Estimated by a model fitted to DFT

[estimated r²SCAN+rVV10] I-42m Cu2HgSiTe4(001) on P-4m2 CdZnTe2(112) [zincblende (110)]: W_sep = 0.34 J m⁻²
[estimated r²SCAN+rVV10] InTe(110) (Fm-3m)/PbSe(110) (Fm-3m) junction (remark: this method failed a lab check: work of separation): W_sep = 0.89 J m⁻²
[estimated r²SCAN+rVV10] Ca(111) on BaO(110) (rock salt structure) (remark: this method failed a lab check: a work of adhesion's change between two substrates): W_sep = 1.06 J m⁻²
[estimated r²SCAN+rVV10] PbTiO3(110) (Pm-3m)/CuAlSe2(110) (I-42d) junction: W_sep = 1.64 J m⁻²
[estimated r²SCAN+rVV10] MoTe2(0001) (P6_3/mmc)/BaZrO3(100) (Pm-3m) junction: W_sep = 0.48 J m⁻²
[estimated r²SCAN+rVV10] NbTe2(20-1) (C2/m)/PtSe2(0001) (P-3m1) junction: W_sep = 0.4 J m⁻²
[estimated r²SCAN+rVV10] Cr2AlC(0001) (P6_3/mmc)/Cu2MgSiS4(010) (Pmn2_1) junction (remark: this method failed a lab check: work of separation): W_sep = 1.99 J m⁻²
[estimated r²SCAN+rVV10] P-6m2 WC(10-10) on Fm-3m NiSi2(110): W_sep = 3.02 J m⁻²
[estimated r²SCAN+rVV10] V5Si3(100) (I4/mcm)/AuSn(10-11) (P6_3/mmc) junction: W_sep = 3.16 J m⁻²
[estimated r²SCAN+rVV10] LaS(100) (Fm-3m)/TaN(100) (Fm-3m) junction: W_sep = 1.13 J m⁻²
[estimated r²SCAN+rVV10] Pd4S(001) (P-42_1c)/LaAlO3(01-12) (R-3c) junction (remark: this method failed a lab check: work of separation): W_sep = 1.99 J m⁻²
[estimated r²SCAN+rVV10] LuRh2(111) (Fd-3m)/TiIr3(111) (Pm-3m) junction: W_sep = 4.81 J m⁻²
[estimated r²SCAN+rVV10] SrNbO3(010) (Pnma)/ZrPtGe(100) (Pnma) junction: W_sep = 3.11 J m⁻²
[estimated r²SCAN+rVV10] Hf5Te4(100) (I4/m)/PdCu3(100) (Pm-3m) junction: W_sep = 1.66 J m⁻²
[estimated r²SCAN+rVV10] MoSi2(110) (I4/mmm)/PtAl(111) (P2_13) junction: W_sep = 3.39 J m⁻²
[estimated r²SCAN+rVV10] Sc(0001)/Zr-terminated 211 MAX-type Zr2SnC(0001) stack (remark: this method has passed no lab check, and failed one on pairs that react): W_sep = 3.03 J m⁻²
[estimated r²SCAN+rVV10] Pm-3m LaZn(110) on Immm K2PtS2(001) (remark: this method failed a lab check: work of separation): W_sep = 0.62 J m⁻²
[estimated r²SCAN+rVV10] Ni(111)/rock salt-type NaF(110) stack (remark: this method failed a lab check: a work of adhesion's change between two substrates): W_sep = 0.6 J m⁻²
[estimated r²SCAN+rVV10] AuSn(10-11) (P6_3/mmc)/Nb3Sn(111) (Pm-3n) junction: W_sep = 2.94 J m⁻²
[estimated r²SCAN+rVV10] SrHfO3(010) (Pnma)/FeSe2(101) (Pnnm) junction: W_sep = 0.76 J m⁻²
[estimated r²SCAN+rVV10] P6222 CrSi2(10-10) on F-43m CdSe(110): W_sep = 1.59 J m⁻²
[estimated r²SCAN+rVV10] ScF3(100) (Pm-3m)/MgO(100) (Fm-3m) junction: W_sep = 0.38 J m⁻²
[estimated r²SCAN+rVV10] Ca2V2O7(001) (P-1)/SrGeTeO6(0001) (P312) junction: W_sep = 0.69 J m⁻²
[estimated r²SCAN+rVV10] P42/mnm MnO2(100) on P21/c SrBiO3(010): W_sep = 2 J m⁻²
[estimated r²SCAN+rVV10] YH2(110) (Fm-3m)/PtSi(101) (Pnma) junction: W_sep = 2.19 J m⁻²
[estimated r²SCAN+rVV10] Ag(110) (Fm-3m)/Sr2NBr(10-14) (R-3m) junction (remark: this method failed a lab check: work of separation): W_sep = 1.09 J m⁻²
[estimated r²SCAN+rVV10] LaCuOSe(101) (P4/nmm)/Mg2Sn(111) (Fm-3m) junction: W_sep = 0.95 J m⁻²
[estimated r²SCAN+rVV10] ScGe(010) (Cmcm)/AgAlO2(10-10) (P6_3/mmc) junction (remark: this method failed a lab check: work of separation): W_sep = 1.62 J m⁻²
[estimated r²SCAN+rVV10] P41212 SiO2(100) on Pbcm TlF(100): W_sep = 0.84 J m⁻²
[estimated r²SCAN+rVV10] Mo3B2(110) (P4/mbm)/Co(10-10) (P6_3/mmc) junction: W_sep = 5.28 J m⁻²
[estimated r²SCAN+rVV10] Pm-3m Cu3Au(111) on Im-3m W(110): W_sep = 3.99 J m⁻²
[estimated r²SCAN+rVV10] Be(10-10) (P6_3/mmc)/NiTe2(0001) (P-3m1) junction: W_sep = 0.99 J m⁻²